Machine-learning estimates, not calculations

Formula	Theory	Remark	Work of separation [J m⁻²]
bcc Ta (100) grown on fcc Pd (110)	ML-estimated r2SCAN+rVV10	-	5.23
rhombohedral YOF (0001) grown on tetragonal TeO2 (110)	ML-estimated r2SCAN+rVV10	-	0.48
tetragonal MoO2 (101) grown on tetragonal RbAgO (110)	ML-estimated r2SCAN+rVV10	this method failed a lab check: work of separation	1.22
cubic PbTe (100) grown on rhombohedral MgPSe3 (0001)	ML-estimated r2SCAN+rVV10	-	0.28
Pnnm InS(100) on Amm2 BaTiO3(010)	ML-estimated r2SCAN+rVV10	-	0.6
rock-salt MgO (100) grown on orthorhombic GeS (100)	ML-estimated r2SCAN+rVV10	-	0.39
tetragonal CoSn2 (101) grown on orthorhombic VB (111)	ML-estimated r2SCAN+rVV10	-	2.69
tetragonal Hf2Si (001) grown on tetragonal BAsO4 (100)	ML-estimated r2SCAN+rVV10	this method failed a lab check: work of separation	3.93